Surrogate-model predictions for possibly hypothetical materials (not calculations)

[ML-DFT (r2SCAN)] crystalline TaWN2 on amorphous ZrO2 with 4.5 O/nm² between them (remark: a learned potential made the glass; this method failed a lab check): eWF = 4.44 eV
[ML-DFT (r2SCAN)] Ti8CrSb2 [Immm] (remark: without LO-TO splitting): highest Γ-point phonon frequency = 322 cm⁻¹
[ML-r2SCAN+rVV10] amorphous Bi54Nb28Zr18 oxide (remark: a learned potential made the glass): material density = 6.95 g/cc
[ML-DFT (r2SCAN)] TlRu3SBrO11 [Pmmn] (remark: without LO-TO splitting): highest Γ-point phonon frequency = 1024 cm⁻¹
[ML-DFT (r2SCAN)] NbAl2LiN4 (100) surface [No. 4]: ionization potential = 5.14 eV
[ML-GW (G0W0 from r2SCAN)] Be2PN3 [No. 36]: predicted bandgap = 7.31 eV
[ML-RPBE] Cu8SnGe7 [Amm2], (213) surface: adsorption energy of atomic nitrogen at the GGA-RPBE level = 1.07 eV
[ML-DFT (r2SCAN)] BeGa2O4 [P21/m], temperature: 300: isotopically pure average lattice thermal conductivity at room temperature (r2SCAN, BTE) = 21.1 W/(m·K)
[ML-r2SCAN with HSE06 band edges] In/6H-SiC(0001) interface (remark: this method failed a lab check): electron barrier height = 1.00 eV
[ML-hybrid DFT (HSE06)] CaBa8GeF20 [C2/m]: ΔH_f = -3.79 eV per atom
[ML-DFT (r2SCAN)] Ru3Ag on top of a-ZrO2, with 4.5 interfacial O atoms per nm² (remark: a learned potential made the glass): unrelaxed work of adhesion = 2.29 J/m²
[ML-r2SCAN+rVV10] a-As49Ge15Se36 (remark: a learned potential made the glass): formation energy per atom (E_form) = -0.02 eV per atom
[ML-r2SCAN with HSE06 band edges] Zr2La2O7 [No. 12], fluorine incorporated on the oxygen sublattice (F_O) (remark: further charges may be stable): trap level E_t − E_v (0/+1) = 5.00 eV
[ML-DFT (r2SCAN)] YLaTeO6 [No. 19]: bulk modulus = 128 GPa
[ML-hybrid DFT (HSE06)] Zr4CuH16C12N2O9 [No. 53]: electronic contribution to the dielectric constant = 2.94
[ML-DFT (r2SCAN)] TaAl3 on InAs(001): interfacial energy = 1.12 J/m²